Estimates from a network trained on simulations (not calculations):

With ML-r2SCAN+rVV10 with HSE06 band edges, we obtain for In4Sn3O12 (001) on a SrS (100) substrate a ΔE_v (In4Sn3O12 relative to SrS) of -1.69 eV.

With ML-r2SCAN+rVV10 with HSE06 band edges, we obtain for Fm-3m Be2C(111) on P-3m1 Hf2N2S(01-11) a ΔE_v (Be2C relative to Hf2N2S) of 1.06 eV.

With ML-r2SCAN+rVV10 with HSE06 band edges, we obtain for PrOBr (001) on a Ba2TiO4 (10-1) substrate (remark: 4f levels left out) a ΔE_v (PrOBr relative to Ba2TiO4) of -0.61 eV.

With ML-r2SCAN+rVV10 with HSE06 band edges, we obtain for ZnF2 (100) on a ZnO (11-20) substrate a ΔE_v (ZnF2 relative to ZnO) of -1.73 eV.

Calculations on GaAs (110) on an Al4C3 (0001) substrate, fit 2 with ML-r2SCAN+rVV10 with HSE06 band edges yield a ΔE_v (GaAs relative to Al4C3) of -0.04 eV.

With ML-r2SCAN+rVV10 with HSE06 band edges, we obtain for K2O (110) on a CsF (100) substrate a ΔE_v (K2O relative to CsF) of 4.21 eV.

With ML-r2SCAN+rVV10 with HSE06 band edges, we obtain for Cs2HgO2 (001) on a Ba3P2O8 (0001) substrate a ΔE_v (Cs2HgO2 relative to Ba3P2O8) of 0.90 eV.

With ML-r2SCAN+rVV10 with HSE06 band edges, we obtain for InSb (100) on a SiC2N4 (110) substrate a ΔE_v (InSb relative to SiC2N4) of 2.39 eV.

With ML-r2SCAN+rVV10 with HSE06 band edges, we obtain for Pbam PbZrO3(001) on Imma Zn2SnO4(001) [spinel (100)] a ΔE_v (PbZrO3 relative to Zn2SnO4) of 0.36 eV.

Calculations on Ta3N5 (001) on a HgCdTe2 (001) [zincblende (100)] substrate with ML-r2SCAN+rVV10 with HSE06 band edges yield a ΔE_v (Ta3N5 relative to HgCdTe2) of -0.52 eV.

With ML-r2SCAN+rVV10 with HSE06 band edges, we obtain for C2/c BiVO4(010) on I4/mmm Ca4Sb2O(001) a ΔE_v (BiVO4 relative to Ca4Sb2O) of -2.90 eV.

With ML-r2SCAN+rVV10 with HSE06 band edges, we obtain for InPO4 (112) on a ScAl3N4 (010) [wurtzite (11-20)] substrate a ΔE_v (InPO4 relative to ScAl3N4) of -1.33 eV.

With ML-r2SCAN+rVV10 with HSE06 band edges, we obtain for AcBr3 (10-10) on a KAuO2 (010) substrate a ΔE_v (AcBr3 relative to KAuO2) of -3.11 eV.

Calculations on GaF3 (10-14) on a LaCuOSe (100) substrate with ML-r2SCAN+rVV10 with HSE06 band edges yield a ΔE_v (GaF3 relative to LaCuOSe) of -5.88 eV.

Calculations on LaOF (001) on a TiO2 (101) [P42/mnm] substrate with ML-r2SCAN+rVV10 with HSE06 band edges yield a ΔE_v (LaOF relative to TiO2) of -0.32 eV.

With ML-r2SCAN+rVV10 with HSE06 band edges, we obtain for I4/mcm TlSe(110) on P3221 SiO2(10-10) a ΔE_v (TlSe relative to SiO2) of 3.63 eV.

With ML-r2SCAN+rVV10 with HSE06 band edges, we obtain for P-1 HfZrO4(101) [baddeleyite (-101)] on Pnma GeS(100) a ΔE_v (HfZrO4 relative to GeS) of -2.89 eV.

With ML-r2SCAN+rVV10 with HSE06 band edges, we obtain for P42/mnm ZnF2(101) on P63/mmc InSe(0001) a ΔE_v (ZnF2 relative to InSe) of -3.68 eV.

Calculations on P-4m2 InGaAs2(100) [zincblende (110)] on Fm-3m Li3Sb(111) with ML-r2SCAN+rVV10 with HSE06 band edges yield a ΔE_v (InGaAs2 relative to Li3Sb) of -0.55 eV.

With ML-r2SCAN+rVV10 with HSE06 band edges, we obtain for B6O (01-12) on a ScAlN2 (010) [wurtzite (10-10)] substrate a ΔE_v (B6O relative to ScAlN2) of 1.09 eV.

Calculations on hexagonal GaN (10-10) on a BaMg2Bi2 (10-11) substrate with ML-r2SCAN+rVV10 with HSE06 band edges yield a ΔE_v (GaN relative to BaMg2Bi2) of -2.36 eV.

Calculations on InGaP2 (112) [zincblende (110)] on a BaSnO3 (110) substrate with ML-r2SCAN+rVV10 with HSE06 band edges yield a ΔE_v (InGaP2 relative to BaSnO3) of 2.88 eV.

Calculations on I-42d CuGaTe2(103) on P63/mmc InSe(0001) with ML-r2SCAN+rVV10 with HSE06 band edges yield a ΔE_v (CuGaTe2 relative to InSe) of 0.81 eV.

Calculations on P-4m2 Si3Ge(112) [diamond structure (110)] on P-4m2 AlInP2(100) [zincblende (110)] with ML-r2SCAN+rVV10 with HSE06 band edges yield a ΔE_v (Si3Ge relative to AlInP2) of 0.83 eV.